Machine-learning estimates, not calculations

a CoPt(101)/CaMg2N2(0001) stack was studied in surrogate r²SCAN+rVV10 (remark: this method failed a lab check: work of separation), where its ideal work of separation (W_sep) equals 1.59 J/m^2. Within surrogate r²SCAN+rVV10, an In(110)/LiTl(100) stack is found to have an ideal work of separation (W_sep) of 1.34 J/m^2.